1. interface of In₀.₃₁₂₅Ga₀.₆₈₇₅Sb with In₀.₁₂₅Al₀.₈₇₅Sb (substrate: InAs₀.₈₇₅Sb₀.₁₂₅(001)): ML-HSE06 + SOC (remark: this method failed a lab check) VBO (In₀.₃₁₂₅Ga₀.₆₈₇₅Sb − In₀.₁₂₅Al₀.₈₇₅Sb) 0.44 eV